* Hf3NbMn4 intermetallic in No. 47: ML-DFT (r2SCAN) reflectance (650 nm) 50 %
* Ca8IrIn2 intermetallic in No. 12: ML-DFT (r2SCAN) reflectance (650 nm) 55 %
* Sr2RhCo3 intermetallic in No. 69: ML-DFT (r2SCAN) reflectance (650 nm) 49 %
* ZrNiNb4 intermetallic in No. 65: ML-DFT (r2SCAN) reflectance (650 nm) 66 %
* titanium tin yttrium telluride (Ti6SnY2Te3) in No. 12: ML-r2SCAN+rVV10 reflectance (650 nm) 49 %
* SrSc3Ti4Zn3Pd2 in P4mm: ML-DFT (r2SCAN) reflectance (650 nm) 57 %
* strontium zirconium ruthenium oxide (Sr2ZrRuO6) in No. 123: ML-DFT (r2SCAN) reflectance (650 nm) 14 %
* Sr2Zn2Ag intermetallic in No. 65: ML-DFT (r2SCAN) reflectance (650 nm) 69 %
* La2Ag4Sn5 in Fmmm: ML-DFT (r2SCAN) reflectance (650 nm) 63 %
* Li6Zn5Cu2B4Pd8 in No. 65: ML-DFT (r2SCAN) reflectance (650 nm) 63 %
* nickel platinum selenide (Ni2PtSe4) in No. 2: ML-DFT (r2SCAN) reflectance (650 nm) 54 %
* ScTaAl intermetallic in No. 8: ML-DFT (r2SCAN) reflectance (650 nm) 56 %
* La3Ga2Al intermetallic in No. 123: ML-DFT (r2SCAN) reflectance (650 nm) 61 %
* Zn4In2Ag3Rh intermetallic in No. 63: ML-DFT (r2SCAN) reflectance (650 nm) 71 %
* PdCu6Zn6YBa5 in No. 123: ML-DFT (r2SCAN) reflectance (650 nm) 63 %
* AgGe7Al4 in No. 164: ML-DFT (r2SCAN) reflectance (650 nm) 42 %
* hafnium magnesium tungsten carbide (HfMgW5C7) in No. 160: ML-DFT (r2SCAN) reflectance (650 nm) 47 %
* ZrOsGa intermetallic in No. 189: ML-DFT (r2SCAN) reflectance (650 nm) 48 %
* TaV2Ni3 intermetallic in No. 123: ML-DFT (r2SCAN) reflectance (650 nm) 60 %
* ScHfNiRh intermetallic in No. 150: ML-DFT (r2SCAN) reflectance (650 nm) 48 %
* niobium vanadium silicide (Nb2V3Si) in No. 194: ML-DFT (r2SCAN) reflectance (650 nm) 60 %
* Y4Au3Rh intermetallic in No. 139: ML-DFT (r2SCAN) reflectance (650 nm) 52 %
* MgInGa2Cu4 intermetallic in No. 225: ML-DFT (r2SCAN) reflectance (650 nm) 70 %
* La2Pd5B4 in C2/m: ML-DFT (r2SCAN) reflectance (650 nm) 49 %
* Y2PdMn intermetallic in No. 123: ML-DFT (r2SCAN) reflectance (650 nm) 56 %
* Pa2Fe3Co intermetallic in No. 63: ML-DFT (r2SCAN) reflectance (650 nm) 61 %
* CoPd6In in P4/mmm: ML-DFT (r2SCAN) reflectance (650 nm) 67 %
* zirconium tantalum boride (Zr2TaB6) in No. 191: ML-DFT (r2SCAN) reflectance (650 nm) 51 %
* Ca2BaPd3Sb4 in P-4m2: ML-DFT (r2SCAN) reflectance (650 nm) 39 %
* NiZn2Al intermetallic in No. 194: ML-DFT (r2SCAN) reflectance (650 nm) 47 %
* La8ScGaAg4 in Amm2: ML-DFT (r2SCAN) reflectance (650 nm) 63 %
* scandium germanide (Sc4Ge3) in No. 220: ML-DFT (r2SCAN) reflectance (650 nm) 50 %